Within ML-r2SCAN+rVV10, CdBiAsS in R3m is found to have a c$_V$(298 K) of 0.223 J/g·K. CuInHfSe$_3$ in P2$_1$/m was studied in ML-r2SCAN+rVV10, where its c$_V$(298 K) equals 0.240 J/g·K. Within ML-r2SCAN+rVV10, CdAl$_4$As$_4$Se in R3m is found to have a c$_V$(298 K) of 0.373 J/g·K. KSn2Br5 in I4/mcm was studied in ML-r2SCAN+rVV10, where its c$_V$(298 K) equals 0.288 J/g·K. Sr5Ca3Se8 in R-3m was studied in ML-r2SCAN+rVV10, where its c$_V$(298 K) equals 0.321 J/g·K. Within ML-r²SCAN, LiCrS$_2$ in R3m is found to have a c$_V$(298 K) of 0.721 J/g·K. Within ML-r2SCAN+U, Sr$_5$Fe$_6$Ag$_2$O$_{16}$ in R3m is found to have a c$_V$(298 K) of 0.481 J/g·K. Within ML-r²SCAN, HEuPdO3 in C2/m is found to have a c$_V$(298 K) of 0.344 J/g·K. Within ML-r²SCAN, Sc$_2$FeO$_4$ in Pbca is found to have a c$_V$(298 K) of 0.650 J/g·K. Cu$_3$AuS$_2$ in R$\bar{3}$m was studied in ML-r²SCAN, where its c$_V$(298 K) equals 0.300 J/g·K. Mg$_6$Sn$_3$Mo$_3$C$_2$ in Pnma was studied in ML-r²SCAN, where its c$_V$(298 K) equals 0.379 J/g·K. Within ML-r²SCAN, Sr$_{11}$(ZrN$_2$)$_2$N$_6$ in P4$_2$/mnm is found to have a c$_V$(298 K) of 0.390 J/g·K. Within ML-r²SCAN, C5H4BrNO3 in Pna21 is found to have a c$_V$(298 K) of 0.742 J/g·K. GdCrO4 in I-4 was studied in ML-r2SCAN+U, where its c$_V$(298 K) equals 0.412 J/g·K. Within ML-r²SCAN, Hf$_2$Sc$_2$V$_2$HgSe$_9$ in Cm is found to have a c$_V$(298 K) of 0.259 J/g·K. MgCdTe$_2$ in R3m was studied in ML-r²SCAN, where its c$_V$(298 K) equals 0.245 J/g·K. Cu4ZnO3 in C2 was studied in ML-r²SCAN, where its c$_V$(298 K) equals 0.451 J/g·K. Within ML-r2SCAN+U, KLi$_3$ThO$_4$ in P2$_1$/m is found to have a c$_V$(298 K) of 0.512 J/g·K. Within ML-r2SCAN+rVV10, CuTe$_2$F$_{12}$ in P$\bar{1}$ is found to have a c$_V$(298 K) of 0.563 J/g·K. Within ML-r²SCAN, Y$_2$PtO$_4$ in Pbca is found to have a c$_V$(298 K) of 0.320 J/g·K. Within ML-r²SCAN, BaPt$_2$ in Imma is found to have a c$_V$(298 K) of 0.140 J/g·K. Within ML-r2SCAN+rVV10, KPb$_2$Br$_5$ in I4/mcm is found to have a c$_V$(298 K) of 0.229 J/g·K. Zn$_2$Si$_2$Tc$_3$Rh$_3$ in P1 was studied in ML-r²SCAN, where its c$_V$(298 K) equals 0.286 J/g·K. Within ML-r2SCAN+U, Sc$_3$CoO$_6$ in Cmc2$_1$ is found to have a c$_V$(298 K) of 0.663 J/g·K. Y3Al7Sb10 in P213 was studied in ML-r2SCAN+rVV10, where its c$_V$(298 K) equals 0.278 J/g·K. Within ML-r²SCAN, BaPrCuS$_3$ in Cmcm is found to have a c$_V$(298 K) of 0.323 J/g·K. Mg2Ca2P2O in I-4 was studied in ML-r²SCAN, where its c$_V$(298 K) equals 0.738 J/g·K. Within ML-r²SCAN, Ca$_2$Bi$_2$O$_5$ in Pnma is found to have a c$_V$(298 K) of 0.325 J/g·K. Mg$_4$Al$_2$Te$_7$ in Cmcm was studied in ML-r²SCAN, where its c$_V$(298 K) equals 0.294 J/g·K. Ca$_5$Ga$_6$O$_{14}$ in Cmc2$_1$ was studied in ML-r²SCAN, where its c$_V$(298 K) equals 0.574 J/g·K. LaZn2B2 in I4/mmm was studied in ML-r²SCAN, where its c$_V$(298 K) equals 0.356 J/g·K. Pd$_{17}$S$_{15}$ in Pm$\bar{3}$m was studied in ML-r²SCAN, where its c$_V$(298 K) equals 0.311 J/g·K.